These calculated values have been blurred a little, so none is exact

Calculations on a complex of F at an O site and F on the O site in rutile SnO2 with approximate HSE06 yield a neutral-state association energy of -0.59 eV.

Calculations on substitutional N on the B site and substitutional Al on the B site on neighbouring sites in h-BN with approximate HSE06 yield a defect-pair binding energy for Al_B(0) + N_B(+1) → Al_B–N_B(+1) of 0.88 eV.

Calculations on a complex of Sb substituting for Ge and a single O interstitial at nearest-neighbour separation in diamond-cubic Ge (Fd-3m) with approximate HSE06 yield an equilibrium binding energy at the conduction band's bottom of -0.33 eV.

With approximate HSE06, we obtain for the C_As-Si_Ga pair in zinc-blende GaAs (F-43m) a binding energy with pair and constituents neutral of 1.43 eV.

Calculations on a complex of a single B atom replacing Mg and Sc at a site normally held by Mg at nearest-neighbour separation in MgO (Fm-3m) with approximate HSE06 yield a fixed-charge binding energy for B_Mg(+1) + Sc_Mg(+1) → B_Mg–Sc_Mg(+2) of -0.19 eV.

With approximate HSE06, we obtain for Y on the Hf sublattice and the Sc_Hf substitutional defect on neighbouring sites in monoclinic HfO2 (P21/c) an energy released by the reaction Sc_Hf(-1) + Y_Hf(-1) → Sc_Hf–Y_Hf(-2) of -0.19 eV.

With approximate HSE06, we obtain for a complex of P at an In site and a Sn atom occupying an In site in zinc-blende InP a binding energy for P_In(0) + Sn_In(+1) → P_In–Sn_In(+1) of 0.54 eV.

Calculations on a complex of Hf on the Y site and a Hf atom occupying an Y site in C-type Y2O3 with approximate HSE06 yield a binding energy (Fermi level at mid-gap) of -0.52 eV.

Calculations on Y replacing a Hf atom paired with a missing O atom in hafnon, HfSiO4 with approximate HSE06 yield a binding energy (positive if they attract) (Y_Hf(-1) + v_O(-1) → Y_Hf–v_O(-2)) of -0.36 eV.

Calculations on the Ga_Si-Ga_Si pair in low quartz (SiO2) with approximate HSE06 yield a binding energy (attraction positive) for Ga_Si(0) + Ga_Si(0) → Ga_Si–Ga_Si(0) of 1.14 eV.

With approximate HSE06, we obtain for N at an O site paired with a V_La vacancy in rhombohedral LaAlO3 a pair binding energy at total charge -4 of -0.46 eV.

Calculations on C on O's site next to S on O's site in monoclinic Ga2O3 with approximate HSE06 yield a binding energy at E_F = the conduction band's bottom of 0.47 eV.

With approximate HSE06, we obtain for a single O atom replacing N adjacent to N at an interstitial site in wurtzite GaN (P63mc) a binding energy, neutral complex from neutral partners of 2.34 eV.

Calculations on the nearest-neighbour configuration of a vacancy left by a missing Al atom and Zr occupying one Al site in wurtzite AlN (P63mc) with approximate HSE06 (remark: v_Al can rearrange into a lower defect) yield a defect-pair binding energy for Zr_Al(+1) + v_Al(-1) → Zr_Al–v_Al(0) of 1.93 eV.

Calculations on F on O's site next to Sr on Zr's site in monoclinic ZrO2 with approximate HSE06 (remark: the host may rearrange around F_O–Sr_Zr(+2); the host may rearrange around Sr_Zr(0)) yield a reaction energy gain for F_O(+1) + Sr_Zr(0) + h⁺ → F_O–Sr_Zr(+2) of 0.53 eV.

Calculations on an oxygen interstitial beside a silicon vacancy in zinc-blende SiGe (F-43m) (an ordered alloy) with approximate HSE06 (remark: v_Si–O_i(-1) can rearrange into a lower defect) yield a Fermi-level-dependent binding energy at mid-gap of 1.02 eV.